{"compound": "V₃Ir in contact with Ge (111)", "method": "ML-r2SCAN with HSE06 band edges", "remark": "this method failed a lab check", "electron barrier [eV]": 0.6}
{"compound": "Zr₃Au in contact with GaP (001)", "method": "ML-r2SCAN with HSE06 band edges", "remark": "this method failed a lab check", "electron barrier [eV]": 1.0}
{"compound": "MgRh in contact with GaN (0001̄)", "method": "ML-r2SCAN with HSE06 band edges", "remark": "this method failed a lab check", "electron barrier [eV]": 1.5}
{"compound": "Zr₂Ag in contact with InGaP₂ (001)", "method": "ML-r2SCAN with HSE06 band edges", "remark": "this method failed a lab check", "electron barrier [eV]": 0.7}